Machine-learning estimates (not simulated directly).

ML-GGA-PBEsol predicts that GaSn₃Ru₂ (Cm) has a shear modulus of 57 GPa.

ML-r2SCAN meta-GGA gives K₃Na₃Ag₂S₄ (R3m) a shear modulus of 12 GPa.

ML-r2SCAN meta-GGA gives Ta₃RhIr₂ (P4/mmm) a shear modulus of 106 GPa.

ML-r2SCAN meta-GGA gives CrCoIr₂ (Amm2) a shear modulus of 140 GPa.

ML-r2SCAN meta-GGA predicts that La₃Pd₁₅In₂ (P6₃/mmc) has a shear modulus of 39 GPa.

ML-r2SCAN meta-GGA gives Y₄Sc₁₂In₃NiBi₄ (Cm) a shear modulus of 39 GPa.

ML-r2SCAN meta-GGA gives YGa3N4 (P3m1) a shear modulus of 76 GPa.

ML-r2SCAN meta-GGA predicts that MgTaFeCoIr₂Sb₃ (Cm) has a shear modulus of 64 GPa.